ScB2 on BP(110) by ML-r2SCAN with HSE06 band edges (remark: this method failed a lab check) → electron barrier 1.31 eV
Na8TiP4 (Fd-3m) by ML-r2SCAN meta-GGA (remark: without LO-TO splitting) → top optical phonon 373 cm⁻¹
LaSe–GaN (10-10) interface by ML-r2SCAN meta-GGA → interface energy 0.95 J/m²
Hg16Tc6O37 (C2/m) by ML-r2SCAN meta-GGA → hole mass 3.5 m_e
TeWPd6 (P4/mmm) by ML-r2SCAN meta-GGA → bulk modulus 159 GPa
La6Ni6P16S (Cm) by ML-r2SCAN meta-GGA → energy of formation -1.05 eV per atom
Cu6Mg23Sn (Fm-3m) by ML-r2SCAN meta-GGA → plasma frequency 4.10 eV
AsN2 (P41212) by ML-r2SCAN meta-GGA → mean electron mass 1.24 electron masses
amorphous Ta58Si29Cu13 oxide by ML-r2SCAN+rVV10 (remark: a learned potential made the glass) → Young's modulus 80 GPa
brownmillerite-type Ca2Al2O5 (010) on top of orthorhombic Si2N2O (110) by ML-r2SCAN+rVV10 (remark: this method failed a lab check) → work of separation 2.60 J/m²
Li13Be11N12 (P1), (001) surface by ML-DFT (PBEsol) → surface energy 0.71 J/m²
C4H5EuSe2O7S (P21/c) by ML-r2SCAN+rVV10 → estimated band gap 0.13 eV
RbSmO2 (R-3m) by ML-r2SCAN and HSE06 → electronic permittivity 3.38
film of Re (0001) on 4H-structured SiC (11−20) by ML-r2SCAN+rVV10 (remark: this method failed a lab check) → work of separation 3.57 J/m²
ScPt–diamond (111) interface by ML-r2SCAN with HSE06 band edges (remark: this method failed a lab check) → electron barrier 4.21 eV
V8Co7Ni48Ir (P1) by ML-r2SCAN meta-GGA → energy of formation -0.09 eV per atom
4H-SiC covered by Ga0.9Hf0.1S1.13N0.28 by ML-r2SCAN with hybrid band edges (remark: a learned potential made the glass; this method failed a lab check) → electron barrier 0.30 eV
K2HfO3 (Cmcm), Nb on Hf's site by ML-HSE06 hybrid DFT (remark: further charges may be stable) → transition level above valence band (+1/0) 3.91 eV
BaSn0.5Ti0.5O3/BaZrO3 on BaSn0.5Ti0.5O3(001) by an ML model of a dielectric-dependent hybrid+SOC (remark: this method failed a lab check) → electron barrier from the first layer into the second 0.33 eV
β-Ga0.5Al1.5O3/β-AlGaO3 interface, strained to β-Al1.25In0.5Ga0.25O3 (001) by an ML model of a dielectric-dependent hybrid+SOC (remark: this method failed a lab check) → electron barrier from the first layer into the second -0.37 eV
BeZr7Ru8 (Fm-3m), Be–Zr antisite pair, charge: 0 by ML-r2SCAN meta-GGA → energy to exchange two nearby atoms 1.77 eV
a-TaSiLaOx (Ta:Si:La = 54:36:10) by ML-HSE06 hybrid DFT (remark: a learned potential made the glass) → estimated gap with tail states 4.98 eV
amorphous Mg92Ta8 oxide by ML-r2SCAN meta-GGA (remark: a learned potential made the glass) → static dielectric constant 11.4
MgNb2CuO6 (Cc) by ML-r2SCANh → electronic permittivity 6.21